Properties predicted by machine learning for materials that may not exist (not simulated directly).

| Formula | Method | Remark | Work of interfacial separation per unit area [J/m2] |
|---|---|---|---|
| Co(0001) on scheelite-structured CaMoO₄(112) | ML-r²SCAN+rVV10 | this method failed a lab check | 0.91 |